# Learned estimates of DFT results for materials that may not exist (not simulated directly)

AgMg2InSe4 (space group I-42m), N at the Se position (N_Se); ML-DD-RSH-CAM (remark: further charges may be stable); (0/-) CTL above the VBM: 1.01 eV
Tl3YAc2S6 (space group C2/m), Ac on the Y site (Ac_Y); ML-HSE06 hybrid DFT (remark: further charges may be stable); (0/-) CTL above the VBM: 2.36 eV
BaBi2O4 (space group C2/m), interstitial O; ML-r2SCAN+rVV10 with HSE06 band edges (remark: further charges may be stable); (0/-) CTL above the VBM: 1.92 eV
K4AcLaY2Te8 (space group P2/m), N on Te's site; ML-r2SCAN+rVV10 with HSE06 band edges (remark: further charges may be stable); (0/-) CTL above the VBM: 0.21 eV
RaCaF4 (space group Cmc21), interstitial F (F_i); ML-r2SCAN with HSE06 band edges (remark: further charges may be stable); (0/-) CTL above the VBM: 2.07 eV
ZnGeN2 (space group P-4m2), Mg on Zn's site; ML-HSE06 hybrid DFT (remark: further charges may be stable); (0/-) CTL above the VBM: 3.16 eV
Li2SnTe2Se (space group Cmc21), missing Li atom (v_Li); ML-r2SCAN+rVV10 with HSE06 band edges (remark: further charges may be stable); (0/-) CTL above the VBM: 0.53 eV
Hf2N2S (space group Immm), Sc at the Hf position (Sc_Hf); ML-r2SCAN with HSE06 band edges (remark: further charges may be stable); (0/-) CTL above the VBM: 0.07 eV